Estimated by a model fitted to DFT

Compound  Theory  Remark  Work of separation [J/m^2]
PbTi<sub>3</sub>O<sub>7</sub>(001)/LiF(100) junction  ML-predicted r²SCAN+rVV10  -  0.57
Sr(10-11)/CaZn<sub>2</sub>As<sub>2</sub>(10-11) junction  ML-predicted r²SCAN+rVV10  this method failed a lab check: work of separation  1.33
Al(110)/Sr<sub>2</sub>Ge(001) junction  ML-predicted r²SCAN+rVV10  this method failed a lab check: work of separation  1.17
Nb<sub>3</sub>Te(110)/ScPt(110) junction  ML-predicted r²SCAN+rVV10  -  3.26
TlBiS<sub>2</sub>(10-14)/NaBr(100) junction  ML-predicted r²SCAN+rVV10  -  0.51
P41212 SiO2(100) on Pnma Ca3AsN(100)  ML-predicted r²SCAN+rVV10  -  3.83
Y<sub>2</sub>BiO<sub>2</sub>(103)/ZrSiS(001) junction  ML-predicted r²SCAN+rVV10  -  0.76
Pb<sub>2</sub>ZrTiO<sub>6</sub>(110) [perovskite (100)]/rhombohedral Al<sub>2</sub>O<sub>3</sub>(0001) junction  ML-predicted r²SCAN+rVV10  -  2.04
SrHg(100)/ZnSnAs<sub>2</sub>(100) junction  ML-predicted r²SCAN+rVV10  this method failed a lab check: work of separation  1.71
LuMg(110)/TiAl<sub>3</sub>(112) junction  ML-predicted r²SCAN+rVV10  -  2.7
V(110)/Sn(110) junction  ML-predicted r²SCAN+rVV10  -  2.85
SrHfO<sub>3</sub>(101)/SiSe<sub>2</sub>(010) junction  ML-predicted r²SCAN+rVV10  -  0.38